Task: estimate the ML-DFT (r2SCAN) result for YZnIn6 (P4/mmm).
Answer: bulk elastic modulus 54 GPa

Task: estimate the ML-DFT (r2SCAN) result for AuPt2Si (#11).
Answer: bulk elastic modulus 183 GPa

Q: What does ML-r2SCAN+D4 give for NbTaTe6 (#6)?
A: The bulk elastic modulus is 31.8 GPa.

Q: What does ML-DFT (r2SCAN) give for Bi3F8Ir2O24Ta3 (#187)?
A: The bulk elastic modulus is 62 GPa.

Q: What does ML-DFT (r2SCAN) give for EuSc9Mn8Ga3O19 (Pm)?
A: The bulk elastic modulus is 124 GPa.

Task: estimate the ML-r2SCAN+rVV10 result for Cd9Sc4Se4Te11 (#11).
Answer: bulk elastic modulus 39.2 GPa

Q: What does ML-DFT (r2SCAN) give for B6LuO16PaU (#141)?
A: The bulk elastic modulus is 147 GPa.

Q: What does ML-DFT (r2SCAN) give for HfMnZr6 (#139)?
A: The bulk elastic modulus is 91 GPa.

Q: What does ML-DFT (r2SCAN) give for Ta2CH (#14)?
A: The bulk elastic modulus is 263 GPa.

Q: What does ML-DFT (r2SCAN) give for Al2Ni3Sc (#191)?
A: The bulk elastic modulus is 145 GPa.

Task: estimate the ML-r2SCAN+U result for Mo2ReSe8 (#12).
Answer: bulk elastic modulus 31.9 GPa

Task: estimate the ML-r2SCAN+rVV10 result for La4In2N (I4/mmm).
Answer: bulk elastic modulus 55 GPa

Task: estimate the ML-r2SCAN+rVV10 result for Ba6AgS3 (P-3m1).
Answer: bulk elastic modulus 18.4 GPa

Task: estimate the ML-r2SCAN+rVV10 result for CsLi2P2 (#63).
Answer: bulk elastic modulus 25.6 GPa

Task: estimate the ML-r2SCAN+rVV10 result for GaPbSb (I4mm).
Answer: bulk elastic modulus 48.5 GPa

Q: What does ML-DFT (PBEsol) give for PdPbBi (I4mm)?
A: The bulk elastic modulus is 72 GPa.

Q: What does ML-DFT (r2SCAN) give for Ba16O15Se (#13)?
A: The bulk elastic modulus is 68 GPa.

Q: What does ML-r2SCAN+rVV10 give for C14H19N3 (#4)?
A: The bulk elastic modulus is 10.7 GPa.

Task: estimate the ML-DFT (r2SCAN) result for CuZrNS (R-3m).
Answer: bulk elastic modulus 148 GPa

Task: estimate the ML-DFT (r2SCAN) result for As2Ba3O4S4 (#2).
Answer: bulk elastic modulus 34.7 GPa

Q: What does ML-DFT (r2SCAN) give for Y4RhIr3Pb4 (P-43m)?
A: The bulk elastic modulus is 106 GPa.

Q: What does ML-DFT (r2SCAN) give for LaCrPt6 (P4122)?
A: The bulk elastic modulus is 189 GPa.

Q: What does ML-r2SCAN+rVV10 give for Bi6In2SnSr3 (#164)?
A: The bulk elastic modulus is 39.0 GPa.

Task: estimate the ML-r2SCAN+rVV10 result for Mg4PdTe (Pnma).
Answer: bulk elastic modulus 47.9 GPa